compound & method & Schottky barrier height for electrons [eV] \\
\hline
Cr(110) on SiC(10−10) (4H structure) & ML-r²SCAN+rVV10 with HSE06 band edges & 1.5 \\
K(110) in contact with AlF$_{3}$(01$\bar{1}$2) (rhombohedral trifluoride type) & ML-r²SCAN+rVV10 with HSE06 band edges & 1.5 \\
Cr(110) on Si-ended La2SiO5(010) (X1 oxyorthosilicate structure) & ML-r²SCAN+rVV10 with HSE06 band edges & 1.8 \\
Pt$_{3}$Sn(111) in contact with Ga$_{2}$O$_{3}$(0001) (corundum structure) & ML-r²SCAN+rVV10 with HSE06 band edges & 2.1 \\
CuZn(110) in contact with WO$_{3}$(001) (monoclinic tungsten trioxide type) & ML-r²SCAN+rVV10 with HSE06 band edges & 0.2 \\
Cr(110) on Ga2O3(0001) (corundum structure) & ML-r²SCAN+rVV10 with HSE06 band edges & 1.0 \\
Rh(001) in contact with Ta$_{2}$O$_{5}$(111) (B-type pentoxide type) & ML-r²SCAN+rVV10 with HSE06 band edges & 1.5 \\
Pb(111) in contact with SrMoO$_{4}$(112) (scheelite type) & ML-r²SCAN+rVV10 with HSE06 band edges & 1.0 \\
CuPd(110) in contact with KCl(001) (rock salt type) & ML-r²SCAN+rVV10 with HSE06 band edges & 2.9 \\
Pd(111) in contact with C(001) (diamond structure) & ML-r²SCAN+rVV10 with HSE06 band edges & 4.4 \\
Ta(110) on GeO2(100) (rutile structure) & ML-r²SCAN+rVV10 with HSE06 band edges & 0.1 \\
Ir(111) on LiYF4(101) (scheelite structure) & ML-r²SCAN+rVV10 with HSE06 band edges & 5.0 \\
RuAl(110) on SiO2(100) (rutile structure) & ML-r²SCAN+rVV10 with HSE06 band edges & 2.6 \\
La(111) in contact with ZrO$_{2}$(110) (polar orthorhombic hafnia structure) & ML-r²SCAN+rVV10 with HSE06 band edges & 1.1 \\
Pt(001) in contact with WO$_{3}$($\bar{1}$01) (monoclinic tungsten trioxide type) & ML-r²SCAN+rVV10 with HSE06 band edges & 0.1 \\
Re(0001) in contact with LaPO$_{4}$(010) (monazite type) & ML-r²SCAN+rVV10 with HSE06 band edges & 3.4 \\